Estimates, from a fitted model

compound | ML-estimated Debye temperature [K]
BaCrFeP2: 355
Ce3TiP5: 325
CaLi6B9Ag9: 355
Ca7B4S13: 342
Cd2InGa2: 162
Nb3YbS6: 336
CrAg9SnSe8: 157
RbFeAs: 202